Machine-learning estimates for materials that may not exist (not first-principles results).

With ML-r2SCAN meta-GGA, we obtain for Mg and Os on each other's sites in MgOsH8 (I-4) (charge: 0) a total energy change on exchanging the positions of two nearby atoms of 4.79 eV.
Calculations on C8H8Br2N2O3 (Cc) with ML-r²SCAN+rVV10 yield a hole effective mass of 7.4 mₑ.
With ML-r2SCAN meta-GGA, we obtain for the (210) Fe11Rh5 surface (Pm-3m, no. 221) a surface energy γ of 2.58 J/m².
Calculations on non-crystalline Al0.78Si0.22O0.644N0.644 with ML-r²SCAN with HSE06's shift (remark: a learned potential made the glass; this method failed a lab check) yield an estimated Tauc gap of 4.59 eV.